Estimates for ideal, clean interfaces

| compound | theory | remark | work of separation per unit area [J m⁻²] |
|---|---|---|---|
| P42/mnm RuO2(110)/P-3m1 CaCd2Sb2(01-11) interface | surrogate r²SCAN+rVV10 | this method failed a lab check: work of separation | 1.57 |